Compound, Symmetry, Functional, Result
Rb-Sc-Bi compound Rb3ScBi2, Ibam, ML-r²SCAN shifted to the HSE06 gap+SOC, threshold energy for direct absorption of 10 per micrometer 1.68 eV
BaAg2SiSe2O2, C2, ML-r²SCAN+rVV10, highest phonon frequency ω_max 869 cm⁻¹